Estimates for ideal, clean interfaces

When R-3m Bi(01-15) on Pm-3m ScPt(111) is calculated with ML-estimated r2SCAN+rVV10, the work of separation is 1.7 J/m2.
When KDyS2 (10-14) [R-3m] on a SrF2 (110) [Fm-3m] substrate is calculated with ML-estimated r2SCAN+rVV10, the work of separation is 0.9 J/m2.
When NbGe2 (0001) [P6222] on a RbNdS2 (0001) [R-3m] substrate is calculated with ML-estimated r2SCAN+rVV10 (remark: this method failed a lab check: work of separation), the work of separation is 0.3 J/m2.
We ran ML-estimated r2SCAN+rVV10 on Cmcm HfTe5(010) on Pnma NiGe(101) and found that its work of separation is 1 J/m2.
When V2GaC (0001) [P63/mmc] on a TaRu (110) [P4/mmm] substrate is calculated with ML-estimated r2SCAN+rVV10, the work of separation is 5.4 J/m2.
We ran ML-estimated r2SCAN+rVV10 on Ti8C5 (01-12) [R-3m] on a NbO (100) [Pm-3m] substrate and found that its work of separation is 5 J/m2.
When Cu2SnTe3 (010) [Imm2] on a TiB (001) [Pnma] substrate is calculated with ML-estimated r2SCAN+rVV10, the work of separation is 2.5 J/m2.
We ran ML-estimated r2SCAN+rVV10 on KNO3 (11-20) [R3m] on a CaMg2As2 (10-11) [P-3m1] substrate and found that its work of separation is 0.5 J/m2.
We ran ML-estimated r2SCAN+rVV10 on I4/mcm CoSn2(110) on P-3m1 Sc2C(01-11) and found that its work of separation is 2 J/m2.
When Pm-3m BaMoO3(111) on P-6m2 MoC(11-20) is calculated with ML-estimated r2SCAN+rVV10, the work of separation is 3.9 J/m2.
When TiTe2 (0001) [P-3m1] on a ZnSiN2 (100) [Pna21] substrate is calculated with ML-estimated r2SCAN+rVV10 (remark: this method failed a lab check: work of separation), the work of separation is 0.5 J/m2.
When Tm (10-10) [P63/mmc] on a Fe4N (110) [Pm-3m] substrate is calculated with ML-estimated r2SCAN+rVV10, the work of separation is 3.4 J/m2.
When NiSi (111) [Pnma] on a CuTe (001) [Pmmn] substrate is calculated with ML-estimated r2SCAN+rVV10, the work of separation is 1.2 J/m2.
We ran ML-estimated r2SCAN+rVV10 on NiB (110) [Cmcm] on a LaRh (001) [Cmcm] substrate and found that its work of separation is 3.2 J/m2.
When In (110) [I4/mmm] on a Gd2Ti2O7 (100) [Fd-3m] substrate is calculated with ML-estimated r2SCAN+rVV10 (remark: this method failed a lab check: work of separation), the work of separation is 0.7 J/m2.
When MnPt (110) [P4/mmm] on a Li2PdO2 (001) [Immm] substrate is calculated with ML-estimated r2SCAN+rVV10 (remark: this method failed a lab check: work of separation), the work of separation is 1.5 J/m2.
We ran ML-estimated r2SCAN+rVV10 on TaN (100) [Fm-3m] on a RbH (110) [Fm-3m] substrate (remark: this method failed a lab check: work of separation) and found that its work of separation is 0.8 J/m2.
When a Zr (0001)/baddeleyite-structured HfO2 (−111) stack is calculated with ML-estimated r2SCAN+rVV10 (remark: this method failed a lab check: a work of adhesion's change between two substrates), the work of separation is 2.3 J/m2.
When Nb2C (100) [Pnma] on a TeO2 (100) [P41212] substrate is calculated with ML-estimated r2SCAN+rVV10 (remark: this method failed a lab check: work of separation), the work of separation is 4 J/m2.
When Rh (110) [Fm-3m] on a GdNbO4 (010) [C2/c] substrate is calculated with ML-estimated r2SCAN+rVV10 (remark: this method failed a lab check: work of separation), the work of separation is 1.2 J/m2.
When Ag5SbS4 (110) [Cmc21] on a SrMg2As2 (0001) [P-3m1] substrate is calculated with ML-estimated r2SCAN+rVV10, the work of separation is 0.7 J/m2.
We ran ML-estimated r2SCAN+rVV10 on PbBrF (001) [P4/nmm] on a KErTe2 (10-11) [R-3m] substrate and found that its work of separation is 0.2 J/m2.
When Zr3AlN (010) [Cmcm] on a SrRuO3 (100) [Pnma] substrate is calculated with ML-estimated r2SCAN+rVV10, the work of separation is 3.9 J/m2.
When Ta2Se (001) [P4/nmm] on a Ca4As2O (001) [I4/mmm] substrate is calculated with ML-estimated r2SCAN+rVV10 (remark: this method failed a lab check: work of separation), the work of separation is 0.5 J/m2.